| formula | symmetry | case | method | E_form [eV] |
|---|---|---|---|---|
| Ir2NbTi | P4/mmm | point defect V_Ti^{0}, in the titanium-rich limit | ML-DFT (r2SCAN) | 3.04 |
| Cu3Pd9Sr2 | R3m | point defect V_Sr^{0}, in the strontium-rich limit | ML-DFT (r2SCAN) | 4.01 |
| NiPY | P63/mmc | point defect V_P^{0}, in the phosphorus-rich limit | ML-DFT (r2SCAN) | 4.72 |
| Li3NbSe6Zn2 | C2/m | point defect V_Se^{0}, in the selenium-rich limit | ML-hybrid DFT (HSE06) | 1.63 |
| Ge3S3Se | P21/m | point defect V_Ge^{0}, in the germanium-rich limit | ML-r2SCAN+rVV10 | 0.64 |
| Ba2CrO6U | Fm-3m | point defect V_U^{0}, in the uranium-rich limit | ML-r2SCAN+U | 10.39 |
| Al2SnTe | R3m | point defect V_Al^{0}, in the aluminum-rich limit | ML-r2SCAN+rVV10 | 1.53 |
| AgCdSbY5 | Fmmm | point defect V_Sb^{0}, in the antimony-rich limit | ML-DFT (r2SCAN) | 4.14 |
| Ba2Mo2N5 | C2/m | point defect V_N^{0}, in the nitrogen-rich limit | ML-DFT (r2SCAN) | 1.50 |
| Hf3TeO8 | P21/c | neutral Hf vacancy, Hf-rich | ML-DFT (r2SCAN) | 12.60 |
| Ag3Co2Sc3 | Cmcm | point defect V_Ag^{0}, in the silver-rich limit | ML-DFT (r2SCAN) | 0.80 |
| Al16Mg13 | I-43m | point defect V_Mg^{0}, in the magnesium-rich limit | ML-DFT (r2SCAN) | 0.36 |
| Al3BiTe6 | P-1 | point defect V_Al^{0}, in the aluminum-rich limit | ML-r2SCAN+rVV10 | 2.41 |
| AgMg2Se4Tl | I-42m | point defect V_Tl^{0}, in the thallium-rich limit | ML-DFT (r2SCAN) | 3.63 |
| Ag2BaSi2 | I4/mmm | point defect V_Ba^{0}, in the barium-rich limit | ML-DFT (r2SCAN) | 3.99 |
| GaNaSe3Zn | C2221 | point defect V_Na^{0}, in the sodium-rich limit | ML-r2SCAN+rVV10 | 3.07 |
| BiNSnY4 | Cmcm | point defect V_N^{0}, in the nitrogen-rich limit | ML-DFT (r2SCAN) | 3.70 |
| Pt2S3Zn | P-3m1 | point defect V_Pt^{0}, in the platinum-rich limit | ML-DFT (r2SCAN) | 1.17 |
| AsBiNaNiSe2Sr4 | Pmmn | point defect V_Se^{0}, in the selenium-rich limit | ML-r2SCAN+rVV10 | 5.19 |
| H2HfO6Te | Cm | point defect V_O^{0}, in the oxygen-rich limit | ML-DFT (r2SCAN) | 1.66 |
| Dy2MgSe4 | P43 | point defect V_Se^{0}, in the selenium-rich limit | ML-DFT (r2SCAN) | 4.30 |
| MnPd3Zn4 | P4/mmm | neutral Mn vacancy, Mn-rich | ML-DFT (r2SCAN) | 0.76 |
| FrS5SiTa | P-1 | point defect V_S^{0}, in the sulfur-rich limit | ML-r2SCAN+rVV10 | 1.50 |
| ordered Si0.5Ge0.5Ag5PdPt | P4mm | point defect V_Ag^{0}, in the silver-rich limit | ML-DFT (r2SCAN) | 0.50 |
| N4SnZr6 | Cmcm | point defect V_N^{0}, in the nitrogen-rich limit | ML-DFT (r2SCAN) | 3.40 |
| Ac3Al2O7 | I4/mmm | neutral O vacancy, O-rich | ML-DFT (r2SCAN) | 6.48 |
| TbIrTl | P-62m | neutral Tl vacancy, Tl-rich | ML-DFT (r2SCAN) | 1.49 |
| C5Hf2Mo5 | P-1 | point defect V_C^{0}, in the carbon-rich limit | ML-DFT (r2SCAN) | 0.82 |
| ScVO4 (scandium vanadate) | P2/c | point defect v_Sc^{0}, in the scandium-rich limit | ML-DFT (r2SCAN) | 13.15 |
| Y3Mn2Al13Co6Cu4 | Pmm2 | neutral Y vacancy, Y-rich | ML-DFT (r2SCAN) | 3.36 |
| ordered Zr0.5Ti1.5C | R-3m | point defect V_Ti^{0}, in the titanium-rich limit | ML-DFT (r2SCAN) | 4.64 |
| CoSi2Ta | Cmcm | point defect V_Ta^{0}, in the tantalum-rich limit | ML-DFT (r2SCAN) | 2.34 |